We used a machine-learned model to estimate what the named method would give for every value below; these are not calculations or measurements. Some random noise has been added.

In the estimated r2SCAN+rVV10 description of a film of Sn (100) on TaN (001) (rock salt structure) with 6.2 atoms/nm² of hydrogen at the interface (remark: this method has passed no lab check, and failed one on pairs that react), the relaxed work of adhesion is 0.9 J/m^2.
For Ag (111)/B-terminated TaB2 (0001) (aluminium diboride structure) with 6.9 nitrogen atoms per square nanometre between film and substrate (remark: not checked against measurements), the film-substrate work of separation (including relaxation, with the impurity remaining on the surface where it is more stable) at the estimated r²SCAN level of theory is 0.88 J/m^2.
The entry for Cl on Si's site next to Co on Si's site in diamond cubic Si (Fd-3m) records the estimated HSE06 association energy (neutral pair from neutral constituents, positive means attraction) as 2.3 eV.
Modelling Ga2O3 (010) (β-gallia structure) coated with Rh (111), with a sheet density of 9.5e14 carbon atoms per cm² at the boundary (remark: this method failed a lab check: a work of adhesion's change between two substrates) with estimated r2SCAN+rVV10, one finds that the relaxed work of adhesion is about 1.9 J/m^2.
For Al2O3 (100) (β-gallia structure) coated with In (101), with 1.2e15 sulfur atoms per square centimetre at the boundary (remark: this method failed a lab check: a work of adhesion's change between two substrates), estimated r2SCAN+rVV10 gives the relaxed separation energy per unit area as about 0.4 J/m^2.
In the estimated r²SCAN description of the N_Ge substitutional defect at the interface of Ge (111) with an overlayer of Hf5Ge3 (remark: an idealized interface), the segregation energy is about -4.2 eV.
This section concerns the Zn_Zr-Br_O complex in zircon (ZrSiO4), whose Eb (neutral pair from neutral constituents, energy released on pairing) in estimated HSE06 is 6.52 eV.
Next is an interstitial chromium atom paired with an interstitial vanadium atom in Ge, where estimated HSE06 puts the E_b for neutral defects (positive means attraction) at 2.0 eV.
Estimated r2SCAN+rVV10 predicts the work of adhesion (energy per area to part the interface into relaxed surfaces, leaving the impurity where the energy is lower) for the Mg (0001)/YF3 (010) (β-YF3 structure) interface with carbon at 0.58 monolayer coverage (remark: this method failed a lab check: a work of adhesion's change between two substrates) to be 0.32 J/m^2.
For the Ag (001)/HfSi (111) (FeB structure) boundary decorated with 0.67 ML of chlorine (remark: not checked against measurements), estimated r²SCAN gives the interfacial work of separation (both surfaces relaxed, impurity retained by the one that binds it more strongly) as 0.6 J/m^2.
As for a complex of a substitutional Pd atom and a substitutional Pd atom in diamond cubic silicon, the pair binding energy for neutral pair from neutral constituents (energy released on pairing) with estimated HSE06 comes out at 1.0 eV.
